Estimated by a model fitted to DFT

According to estimated DFT-HSE06, Ca on Hf's site next to Mo on Hf's site in monoclinic HfO2 (P21/c) has an association energy (Fermi level at the conduction band minimum, positive if bound) of -0.6 eV.